ML-r2SCAN gives KSrSiNbO6 in F-43m (temperature: 300) an isotropic average of the lattice thermal conductivity tensor at 300 K without isotopic disorder (phonon Boltzmann equation, r2SCAN meta-GGA) of 10 W/m·K.
ML-r2SCAN gives HgAgF₆ in P1̄ (T/K = 300) a monoisotopic lattice thermal conductivity of 2.1 W/m·K.